Estimates, from a fitted model

For each compound: ML-estimated band gap [eV]; ML-estimated polycrystalline bulk modulus [GPa]; ML-estimated volume per atom [Å³]; ML-estimated melting point T_m [K]; ML-estimated Debye temperature θ_D [kelvin]
Sn0.28Cd0.72H2 is 2.92 23.6 13.76 456 225
SbTeS is 0.96 28.2 28.1 819 178
CsSr₄B₃PdO₁₀ is 2.45 66 14.78 1512 329
Ta0.5Hf0.7N0.3O1.5 is 1.54 229 11.59 2437 401
Lu₀.₆Er₀.₄VO₄ is 3.64 141 13.02 1989 409
BaClO is 3.85 35.0 24.4 1101 203
Cs₂SnCl₅.₉₄H₀.₀₆ is 4.61 9.7 30.8 758 128
Na₃.₉₄Li₀.₀₆CaSe₄HO₀.₅ is 2.37 23.6 23.1 882 217
EuIr₄In₁.₈₈Sn₀.₁₂Ge₄ is 0.23 143 18.80 1620 267
Gd2O2.99S0.01 is 5.42 131 15.69 2542 366
Ag2In2SiS6 is 2.41 39.9 22.4 1173 222
Cr₀.₉₅Al₀.₀₅Br₃ is 1.62 17.2 26.4 782 170
CeDy₃S₆ is 1.49 81 22.9 2007 288
KLaMgTe3 is 2.38 20.9 35.9 1305 162
Rb₀.₄K₁.₆SnI₃F₃ is 2.08 15.4 30.0 676 139
Mn3CN4 (P63mc) is 2.33 110 11.21 1551 436
Li₂TeW₀.₉Mo₀.₁O₆ is 3.93 51 12.39 1013 329
Ge₂N₄O is 3.70 66 13.60 1141 446
KH₂(BrO₃)₃ is 5.19 18.7 14.43 467 243
ZrK₀.₂Tl₁.₈EuS₄ is 1.49 41.1 25.8 1349 201
CsCa0.98Tm0.02Cl1.24Br1.76 is 6.98 20.3 34.7 1079 173
NaInAs₂ is 0.88 36.6 24.5 931 216
As₂S₀.₆O₂.₄ is 3.43 15.3 17.53 587 227
Sn₀.₁Ca₀.₉Se is 2.99 52 26.0 1912 297
Hg₃AgPS₆ is 2.07 40.2 22.7 923 170
Pb₀.₉₈Ag₀.₀₂Se is 0.25 51 28.7 1315 163
Mg₁.₀₂₇₂Ni₀.₀₄₂₈Ga₁.₉₄O₄ is 4.99 187 10.19 2176 620
Cu0.65Ga0.615Ge0.375S1.94Te0.06 is 2.23 64 20.0 1206 322
NaCa₂ReO₆ is 2.48 97 12.36 1689 431
dysprosium sesquiselenide is 1.82 71 25.4 1923 235
MgGeP2 is 2.08 71 21.9 1318 400
RbLa₆SbS₁₄ is 2.37 51 25.1 1491 261